1. CoSO4F [#15], (10-1) facet, from the bulk band edges: ML-HSE ionization potential 9.9 eV
2. tetragonal MgF2(101)/cubic Mg2Sn(110) interface, lattice match 2: ML-r2SCAN+rVV10 with HSE06 band edges valence offset (film less substrate) -7.0 eV
3. Mg2CuSi2Ag3P6Se2 [#8]: ML-r²SCAN electronic permittivity 10
4. V2Na4O5S2 [#214]: ML-r²SCAN hole mass 7 m_e
5. PbBaSi2O6 [#63]: ML-r²SCAN electronic permittivity 3.2
6. FeNO3 [C2/c]: ML-r2SCAN+U and HSE06 electronic permittivity 3.4
7. fcc Pd(100)/orthorhombic P(010) interface: ML-r2SCAN+rVV10 with HSE06 band edges (remark: this method failed a lab check) electron barrier 0.3 eV
8. amorphous Ge25As10Te35Se30: ML-r2SCAN with HSE06's shift (remark: a learned potential made the glass; this method failed a lab check) predicted Tauc gap 0.9 eV
9. amorphous Sb80Ta20 oxide: ML-HSE (remark: a learned potential made the glass) predicted gap with tail states 3.7 eV
10. InxGa1−xP (x = 0.4375)/GaAs1−xPx (x = 0.125) heterojunction on GaAs(110): ML-HSE06 + SOC (remark: this method failed a lab check) electron barrier from the first layer into the second -0.1 eV
11. Cs2BaAu4 [Immm], (110) surface: ML-r²SCAN surface energy 0.2 J/m²
12. AuPt3B [#189], (10-10) facet: an ML model of the study of adsorption in HSE06 (starting from r2SCAN's structures) adsorption energy of S by HSE06 -1.3 eV
13. P63/mmc BaAgP(10-10) on C2/c Ba2ZnO3(001): ML-r2SCAN+rVV10 with HSE06 band edges valence offset (film less substrate) 3.0 eV
14. YAuAl [P63/mmc], neutral Al vacancy, Al-rich: ML-r²SCAN defect formation energy 1.7 eV
15. BiSn2Co3VTaSc [#8]: ML-HSE predicted band gap 1.1 eV
16. Tl3V/a-HfSiO4 interface: ML-r²SCAN (remark: a learned potential made the glass; this method failed a lab check) effective work function 4.0 eV